1L HfS2 supported on Cd(10-10); ML-r²SCAN+rVV10; unrelaxed work of separation: 0.45 J/m²
UO2F2 [R-3m], (0001) surface; ML-r²SCAN+rVV10; ionization energy: 9.26 eV
amorphous Ni54W46 oxide; ML-r²SCAN with HSE06's shift (remark: a learned potential made the glass; this method failed a lab check); estimated Tauc gap: 4.13 eV
amorphous Ge33Te41Se26; ML-r²SCAN+rVV10 (remark: a learned potential made the glass); density: 4.97 g/cm³
H2BeGeSe4 [I-4, No. 82]; ML-r2SCAN; hole mass: 0.71 m_e
GeSe2 [I-42d, No. 122], O_Se defect, growth conditions giving the lowest defect formation energy; ML-r²SCAN+rVV10 with HSE06 band edges (remark: further charges may be stable); formation energy with Fermi level in mid gap: 0.66 eV
SrSi7P10 [P1, No. 1], S_P defect; ML-HSE06 (remark: further charges may be stable); transition level above valence band (+1/0): 1.34 eV
Hf7MgAl12Au7 [I4mm]; ML-OFR2; energy of formation: -0.53 eV/atom
P2/c ScTaO4(110) on P42/mnm MnO2(110), fit 2; ML-r²SCAN+rVV10 (remark: this method failed a lab check); work of separation: 1.36 J/m²
1L SnO supported on Ti3C2Cl2; ML-r²SCAN+rVV10; unrelaxed work of separation: 0.19 J/m²
Cd2TeS [P3m1]; ML-r²SCAN and r²SCAN+rVV10; electronic permittivity: 6.66
ReRh2Pt2 [P321, No. 150]; ML-r2SCAN; bulk modulus: 298 GPa
CsZr5N6 [P63/mmc, No. 194]; ML-PBEsol; bulk modulus: 177 GPa
amorphous In77Ba18Zn5 oxide; ML-r²SCAN with HSE06's shift (remark: a learned potential made the glass; this method failed a lab check); estimated Tauc gap: 2.25 eV
BaGdMgIO5 [P1, No. 1]; ML-r2SCAN; mean electron mass: 1.00 m_e
In2Sn2O7 [Pmmn]; ML-r²SCAN+rVV10; shear modulus: 76 GPa
Sc3AuGe3 [C2/m, No. 12]; ML-r2SCAN; estimated band gap: 0.00 eV
CaSnO3(001) (orthorhombic perovskite type)/Cd(0001) interface; ML-r²SCAN+rVV10 with HSE06 band edges; electron barrier: 0.65 eV
Dy in contact with CdS(10-10); ML-r2SCAN; interface energy: -4.21 J/m²
1L SnS supported on Tl(10-10); ML-r²SCAN+rVV10 with HSE06 band edges (remark: this method failed a lab check); electron barrier: 0.66 eV
Co2GaSn [Fm-3m, No. 225], tin–gallium anti-site defect pair, charge: 0; ML-r2SCAN; energy to exchange two nearby atoms: 0.34 eV
YZn12 on 4H-SiC(0001); ML-r²SCAN with HSE06 band edges (remark: this method failed a lab check); electron barrier: 1.44 eV
amorphous Ta32Sn68; ML-r2SCAN (remark: a learned potential made the glass; the modulus is about 15% above a fully relaxed glass's); Young's modulus: 67 GPa
La2Sc2BiSb [P3m1]; ML-r²SCAN+rVV10 (remark: without LO-TO splitting); top optical phonon: 198 cm-1